CaSr2Sc2O6 in I4/mmm
functional: ML-r²SCAN with spin–orbit coupling
conduction-band spin splitting Δ_c: 0 meV

Fr2K2OI2 in I4/mmm
functional: ML-r²SCAN with spin–orbit coupling
conduction-band spin splitting Δ_c: 0 meV

Ba4NbAlCO10 in P1
functional: ML-r²SCAN with spin–orbit coupling
conduction-band spin splitting Δ_c: 0 meV

CsGe7BiTe3Se9 in P21
functional: ML-r²SCAN with spin–orbit coupling
conduction-band spin splitting Δ_c: 78 meV

Na2Zn4PdPtS10 in C2/c
functional: ML-r²SCAN with spin–orbit coupling
conduction-band spin splitting Δ_c: 0 meV

Y3NO3 in Pnma
functional: ML-r²SCAN with spin–orbit coupling
conduction-band spin splitting Δ_c: 0 meV

CsKNiF4 in P21/m
functional: ML-r²SCAN with spin–orbit coupling
conduction-band spin splitting Δ_c: 0 meV

C16H28I2N4NiO8 in P-1
functional: ML-r²SCAN with spin–orbit coupling
conduction-band spin splitting Δ_c: 0 meV

Y2Se7O17Cl2 in P2/c
functional: ML-r²SCAN with spin–orbit coupling
conduction-band spin splitting Δ_c: 0 meV

Ca6Cr2Sn3Br24 in P3m1
functional: ML-r²SCAN with spin–orbit coupling
conduction-band spin splitting Δ_c: 0 meV

CsMgCdBRhF11 in Imma
functional: ML-r²SCAN with spin–orbit coupling
conduction-band spin splitting Δ_c: 0 meV

Sr2SbAlSe5 in Cmc21
functional: ML-r²SCAN with spin–orbit coupling
conduction-band spin splitting Δ_c: 7 meV

RbSn2(VO4)3 in R-3c
functional: ML-r²SCAN with spin–orbit coupling
conduction-band spin splitting Δ_c: 0 meV

FrTcF8 in P4/nmm
functional: ML-r²SCAN with spin–orbit coupling
conduction-band spin splitting Δ_c: 0 meV

PrTaO4 in Pbca
functional: ML-r²SCAN with spin–orbit coupling
conduction-band spin splitting Δ_c: 0 meV

CsYP2Se4S3 in C2
functional: ML-r²SCAN with spin–orbit coupling
conduction-band spin splitting Δ_c: 5 meV

Y2SiS3O2 in Immm
functional: ML-r²SCAN with spin–orbit coupling
conduction-band spin splitting Δ_c: 0 meV

Ca8Zn2Zr3O16 in C2/m
functional: ML-r²SCAN with spin–orbit coupling
conduction-band spin splitting Δ_c: 0 meV

Ge5H4O4N2 in P21
functional: ML-r²SCAN with spin–orbit coupling
conduction-band spin splitting Δ_c: 0 meV

NaLi2ScBr6 in P4mm
functional: ML-r²SCAN with spin–orbit coupling
conduction-band spin splitting Δ_c: 0 meV

SrYON in P4/mmm
functional: ML-r²SCAN with spin–orbit coupling
conduction-band spin splitting Δ_c: 0 meV

Ga3AsS3 in P63mc
functional: ML-r²SCAN with spin–orbit coupling
conduction-band spin splitting Δ_c: 0 meV

ThAl4C4 in I4/m
functional: ML-r²SCAN with spin–orbit coupling
conduction-band spin splitting Δ_c: 0 meV

K3NaLi2Br6 in C2/m
functional: ML-r²SCAN with spin–orbit coupling
conduction-band spin splitting Δ_c: 0 meV